Surrogate-model predictions

Formula	Functional	Remark	Interfacial work of separation [J/m²]
L12 VRh3 (100)/CuAu-I-type MnPt (110) interface	ML-estimated r2SCAN+rVV10	-	4.6
Sr (111) on a MgF2 (110) substrate	ML-estimated r2SCAN+rVV10	this method failed a lab check: a work of adhesion's change between two substrates	0.5
body-centered cubic Nb (100)/4H SiC (10-10) interface	ML-estimated r2SCAN+rVV10	this method failed a lab check: work of separation	3.6
Pm-3m TbZn(100) on Pnma TiSi(110)	ML-estimated r2SCAN+rVV10	-	3
trigonal CaCd2As2 (0001)/trigonal HfSe2 (0001) interface	ML-estimated r2SCAN+rVV10	-	0.4
α-W (110)/tetragonal TaO2 (100) interface	ML-estimated r2SCAN+rVV10	-	2.6
hexagonal Pd2Ge (11-21)/α-W (110) interface	ML-estimated r2SCAN+rVV10	-	4
Tl (0001) on a brookite-structured TiO2 (001) substrate	ML-estimated r2SCAN+rVV10	this method failed a lab check: a work of adhesion's change between two substrates	0.5
CsCl-type ErMg (100)/tetragonal FePt (100) interface	ML-estimated r2SCAN+rVV10	-	4.2
Cu3Au (111) on a TaB (101) substrate	ML-estimated r2SCAN+rVV10	this method has passed no lab check, and failed one on pairs that react	3.5
rhombohedral Sb (0001)/tetragonal WSi2 (101) interface	ML-estimated r2SCAN+rVV10	-	0.9
pyrite-type PdAs2 (100)/monoclinic Ir4Si5 (001) interface	ML-estimated r2SCAN+rVV10	-	2.1
P4/mbm Hf3Si2(111) on P4/mbm RbAlF4(100)	ML-estimated r2SCAN+rVV10	this method failed a lab check: work of separation	1
bcc Cr (100)/trigonal Te (10-10) interface	ML-estimated r2SCAN+rVV10	this method failed a lab check: work of separation	2.2
rhombohedral GaBO3 (10-11)/rhombohedral FeBO3 (10-11) interface	ML-estimated r2SCAN+rVV10	-	1.1
cubic RuAl (110)/CaFe2O4-type SrY2O4 (001) interface	ML-estimated r2SCAN+rVV10	this method failed a lab check: work of separation	1.4